# A fitted model's guesses (not calculations)

R-3m CdCN2(11-20) on P42/mnm TiO2(100)
functional: ML-r2SCAN+rVV10
remark: this method failed a lab check
work of separation W_sep: 0.65 J/m²